None of the values below was calculated or measured; each is a machine-learned estimate of what the named method would yield. Some random noise has been added.

In this work, the interface segregation energy (lowest-energy interface site minus semiconductor bulk site) for the Fe_i defect placed at the ErSi-on-Si (110) interface (remark: an idealized interface) at the estimated r2SCAN meta-GGA level is about -2.1 eV.
The pair binding energy (positive = bound) for neutral defects that estimated HSE06 hybrid DFT assigns to a nearest-neighbor Ni_i–Ti_i pair in zinc-blende ZnTe is about 1.4 eV.
For reference, the estimated r2SCAN+rVV10 work of adhesion (energy per area to part the interface into relaxed surfaces, leaving the impurity where the energy is lower) for the Ti (0001)/NbO (110) (niobium monoxide structure) interface after the addition of 4.7 atoms of H per square nanometre (remark: this method has passed no lab check, and failed one on pairs that react) is 4.1 J/m^2.
Using estimated HSE06 hybrid DFT, we find that the pair binding energy (isolated defects minus complex) for neutral defects for the Ag(Si)–Ta(i) center in zinc-blende Si0.5Ge0.5 (ordered alloy structure) is 1.8 eV.
